Estimates for ideal, clean interfaces

Q: What does ML-r²SCAN+rVV10 give for hexagonal PtSn (10-11) on top of chalcopyrite CuBS<sub>2</sub> (103) (remark: this method failed a lab check: work of separation)?
A: The work of separation is 1.27 J/m².

Task: estimate the ML-r²SCAN+rVV10 result for B1 NdTe (100) on top of delafossite PtCoO<sub>2</sub> (01-12).
Answer: work of separation 2.16 J/m²

Task: estimate the ML-r²SCAN+rVV10 result for tetragonal TiAl (110) on top of cubic PtSn<sub>2</sub> (111).
Answer: work of separation 1.89 J/m²

Q: What does ML-r²SCAN+rVV10 give for F-43m GaAs(111)A on Cmcm AgCuS(001)?
A: The work of separation is 1.72 J/m².

Task: estimate the ML-r²SCAN+rVV10 result for body-centered cubic Ta (100) on top of trigonal SiO<sub>2</sub> (10-11) (remark: this method failed a lab check: work of separation).
Answer: work of separation 3.18 J/m²

Q: What does ML-r²SCAN+rVV10 give for P-3m1 Co2AlSi2(0001) on Fm-3m Rh2P(111)?
A: The work of separation is 3.68 J/m².

Task: estimate the ML-r²SCAN+rVV10 result for I41md NbP(101) on Pm-3m FeRh(110).
Answer: work of separation 3.55 J/m²

Task: estimate the ML-r²SCAN+rVV10 result for tetragonal YSi<sub>2</sub> (001) on top of A15 Nb<sub>3</sub>Te (100).
Answer: work of separation 2.98 J/m²

Task: estimate the ML-r²SCAN+rVV10 result for orthorhombic V<sub>6</sub>Si<sub>5</sub> (010) on top of orthorhombic Ni<sub>2</sub>Si (001).
Answer: work of separation 4.48 J/m²

Q: What does ML-r²SCAN+rVV10 give for tetragonal Hf<sub>5</sub>Te<sub>4</sub> (110) on top of body-centered cubic Nb (110)?
A: The work of separation is 2.32 J/m².

Q: What does ML-r²SCAN+rVV10 give for cubic Cu<sub>3</sub>Au (100) on top of cubic Ba<sub>3</sub>SnO (110)?
A: The work of separation is 1.29 J/m².

Q: What does ML-r²SCAN+rVV10 give for hexagonal Tb (10-11) on top of bcc Cr (100)?
A: The work of separation is 2.74 J/m².

Task: estimate the ML-r²SCAN+rVV10 result for Fm-3m TiC(100) on R-3m RbLaS2(10-14) (remark: this method failed a lab check: work of separation).
Answer: work of separation 0.58 J/m²

Q: What does ML-r²SCAN+rVV10 give for trigonal AgScSe<sub>2</sub> (10-12) on top of trigonal Mg<sub>3</sub>Sb<sub>2</sub> (0001)?
A: The work of separation is 1.02 J/m².

Q: What does ML-r²SCAN+rVV10 give for Fm-3m Co2MnGe(100) on Pa-3 PdAs2(100)?
A: The work of separation is 3.01 J/m².

Task: estimate the ML-r²SCAN+rVV10 result for rhombohedral PdCoO<sub>2</sub> (0001) on top of tetragonal CuAu (101).
Answer: work of separation 3.78 J/m²

Q: What does ML-r²SCAN+rVV10 give for hexagonal PtSn (10-10) on top of monoclinic TaON (100) (remark: this method failed a lab check: work of separation)?
A: The work of separation is 0.79 J/m².

Q: What does ML-r²SCAN+rVV10 give for orthorhombic Cu<sub>2</sub>SnTe<sub>3</sub> (010) on top of rhombohedral KSmS<sub>2</sub> (10-14) (remark: this method failed a lab check: work of separation)?
A: The work of separation is 0.38 J/m².

Q: What does ML-r²SCAN+rVV10 give for Pb(001) on YSi(111) (CrB structure) (remark: this method has passed no lab check, and failed one on pairs that react)?
A: The work of separation is 1.15 J/m².

Q: What does ML-r²SCAN+rVV10 give for orthorhombic ZrSi (010) on top of tetragonal MoSi<sub>2</sub> (110)?
A: The work of separation is 3.31 J/m².

Task: estimate the ML-r²SCAN+rVV10 result for the Ag (111)/fluorite-structured NiSi<sub>2</sub> (110) interface (remark: this method has passed no lab check, and failed one on pairs that react).
Answer: work of separation 2.07 J/m²

Task: estimate the ML-r²SCAN+rVV10 result for Pnma Ir2Si(010) on C2/c GdNbO4(010) (remark: this method failed a lab check: work of separation).
Answer: work of separation 1.11 J/m²

Q: What does ML-r²SCAN+rVV10 give for hexagonal Sm (0001) on top of orthorhombic CaSO<sub>4</sub> (100) (remark: this method failed a lab check: work of separation)?
A: The work of separation is 1.05 J/m².

Task: estimate the ML-r²SCAN+rVV10 result for tetragonal MoSi<sub>2</sub> (001) on top of cubic Ar (111) (remark: this method failed a lab check: work of separation).
Answer: work of separation 0.19 J/m²

Q: What does ML-r²SCAN+rVV10 give for hexagonal Pr (0001) on top of cubic LaCd (111)?
A: The work of separation is 1.74 J/m².

Q: What does ML-r²SCAN+rVV10 give for Cu3Au(111) on Al-ended AlB2(0001) (aluminium diboride structure) (remark: this method has passed no lab check, and failed one on pairs that react)?
A: The work of separation is 3.09 J/m².

Task: estimate the ML-r²SCAN+rVV10 result for TaN (10-11) [P-62m] on top of cubic ZrO<sub>2</sub> (110) (remark: this method failed a lab check: work of separation).
Answer: work of separation 2.15 J/m²

Q: What does ML-r²SCAN+rVV10 give for cubic ThN (100) on top of tetragonal VNi<sub>3</sub> (001)?
A: The work of separation is 3.53 J/m².

Task: estimate the ML-r²SCAN+rVV10 result for P63/mmc WSe2(0001) on R-3c IrF3(0001).
Answer: work of separation 0.4 J/m²

Q: What does ML-r²SCAN+rVV10 give for face-centered cubic Pd (100) on top of tetragonal Ga<sub>2</sub>Te<sub>5</sub> (100) (remark: this method failed a lab check: work of separation)?
A: The work of separation is 2.49 J/m².

Task: estimate the ML-r²SCAN+rVV10 result for Pmmn Cu3Al(100) on I4/mmm Ba4As2O(101) (remark: this method failed a lab check: work of separation).
Answer: work of separation 1.13 J/m²

Q: What does ML-r²SCAN+rVV10 give for P63/mmc Re(0001) on Fm-3m CaO(100) (remark: this method failed a lab check: work of separation)?
A: The work of separation is 1.15 J/m².